Estimated by a model fitted to DFT

the monoclinic Ta2Se3 (10-1)/fluorite CaF2 (111) interface was studied in ML-predicted r²SCAN+rVV10 (remark: this method failed a lab check: work of separation), where its work of separation equals 0.4 J/m².

the cubic YN (100)/orthorhombic GeS (100) interface was studied in ML-predicted r²SCAN+rVV10, where its work of separation equals 0.8 J/m².